# Machine-learning estimates for real and hypothetical materials

formula; space group; method; hole effective mass mh* [mₑ]
Fr2Nb6PdPb2O15; Immm; ML-DFT-r2SCAN; 1.83
orthorhombic LiAt·H₂O; Pmma; ML-r2SCAN+rVV10; 0.81
triclinic C₁₄H₁₆N₂O₆Zn; P1̄; ML-r2SCAN+rVV10; 9.5
rhombohedral Rh₇InBr₁₂; R3̄; ML-r2SCAN+rVV10; 4.5